# Learned estimates of DFT results for materials that may not exist (not calculations)

[ML-r2SCAN] ScRh₆Si₄ [P-6m2, #187]: reflectance (450 nm) = 49.6 %
[ML-r2SCAN] Mn2FeNiGe2Ru2 [P3]: reflectance (450 nm) = 50.1 %
[ML-r2SCAN] Y₄Al₆Cr₃Ga₃Rh₈ [C2, #5]: reflectance (450 nm) = 48.7 %
[ML-r2SCAN] MgAlIrSn [F-43m, #216]: reflectance (450 nm) = 50.4 %
[ML-r2SCAN] Fe3Ni4Pt2W3 [I4mm]: reflectance (450 nm) = 58.8 %
[ML-r2SCAN] Al4Au5Ca [P4/mmm]: reflectance (450 nm) = 70.7 %
[ML-r2SCAN] Zn3Sr2Al4 [C2/m]: reflectance (450 nm) = 61.5 %
[ML-r2SCAN] ZnZr2Pt2 [P4/mbm]: reflectance (450 nm) = 49.7 %
[ML-r2SCAN] LaTi2Co4S8 [P21/m]: reflectance (450 nm) = 36.8 %
[ML-r2SCAN] La₃Pt₈Cu [P6₃/mmc, #194]: reflectance (450 nm) = 53.2 %
[ML-r2SCAN] Mn₂Co₂Ag₂InAl [P-4m2, #115]: reflectance (450 nm) = 44.2 %
[ML-r2SCAN] Sr₄In₁₈Fe₄SnIr₂ [P6/mmm, #191]: reflectance (450 nm) = 60.1 %
[ML-r2SCAN] Co₈CSe₃S₃ [R-3m, #166]: reflectance (450 nm) = 51.8 %
[ML-r2SCAN] CdCuSi [P6₃/mmc, #194]: reflectance (450 nm) = 65.1 %
[ML-r2SCAN] BaPd₂AgGa₄ [R-3m, #166]: reflectance (450 nm) = 44.4 %
[ML-r2SCAN] LaMg₃Ir [P4/nmm, #129]: reflectance (450 nm) = 51.8 %
[ML-r²SCAN+rVV10] Ba₂ZnGe [Amm2, #38]: reflectance (450 nm) = 41.5 %
[ML-r2SCAN] Ti₃Si₂ [Im-3m, #229]: reflectance (450 nm) = 47.4 %
[ML-r2SCAN] Y₄RuGe₃ [Pmm2, #25]: reflectance (450 nm) = 45.3 %
[ML-r2SCAN] La4ScAlIn3Ru3 [R-3m]: reflectance (450 nm) = 52.7 %
[ML-r2SCAN] Mn6Fe2Co13CuRh [P21]: reflectance (450 nm) = 56.2 %
[ML-r2SCAN] Nb₄SiBi₂ [I4/mcm, #140]: reflectance (450 nm) = 50.6 %
[ML-r2SCAN] LaAu₁₁Ni [C2/m, #12]: reflectance (450 nm) = 52.0 %
[ML-r²SCAN+rVV10] LaIn4 [P4/mcc]: reflectance (450 nm) = 65.0 %